| crystal | functional | remark | reversible work per unit area to separate the interface into two free surfaces [J/m^2] |
|---|---|---|---|
| RuAl(110) on Ta2Si(101) (CuAl2 structure) | ML-r2SCAN+rVV10 | this method failed a lab check | 4.48 |